Estimates from a network trained on simulations for real and hypothetical materials (not calculations)

According to ML-r²SCAN shifted to the HSE06 gap, O4SZn [I-4] has a n(589 nm) of 1.5.

At the ML-r²SCAN shifted to the HSE06 gap level, Al3As4LaOZn [P3m1] shows a n(589 nm) of 3.3.

According to ML-r²SCAN+rVV10 shifted to the HSE06 gap, Ag2Bi3I15Tc [I-4] has a n(589 nm) of 3.1.

According to ML-r²SCAN shifted to the HSE06 gap, AgAsCdO4 [I-4] has a n(589 nm) of 1.9.

According to ML-r²SCAN+rVV10 shifted to the HSE06 gap, FI13Ra12Si3Zn [I-4m2] has a n(589 nm) of 2.4.

According to ML-r²SCAN+rVV10 shifted to the HSE06 gap, C9H19Cl2N3O5Pt [P-1] has a n(589 nm) of 1.8.

According to ML-r²SCAN shifted to the HSE06 gap, Cs2Na12S7 [P-3] has a n(589 nm) of 2.0.

At the ML-r²SCAN shifted to the HSE06 gap level, AgAsMoO6 [P2_1/c] shows a n(589 nm) of 2.2.

At the ML-r²SCAN shifted to the HSE06 gap level, O15P3Pb3SbSn [R3c] shows a n(589 nm) of 1.9.

According to ML-r²SCAN shifted to the HSE06 gap, CsO6PTe [P312] has a n(589 nm) of 1.7.

At the ML model of an independent-particle absorption spectrum (r²SCAN, shifted to HSE06's gap) level, AsO3Y [P2_1/c] shows a n(589 nm) of 2.0.

According to ML-r²SCAN+U shifted to the HSE06 gap, Ni5O24P6Te [R3] has a n(589 nm) of 1.4.